Machine-learning estimates, not calculations

estimated r2SCAN gives Bi substituting Si and migrating via a Si vacancy with charge 0 in Si (diamond-cubic) a migration barrier of 1.98 eV.
ML-estimated HSE06 gives Ge_i(0) in Y3Al5O12 (Ia-3d) (garnet) a migration enthalpy of 0.59 eV.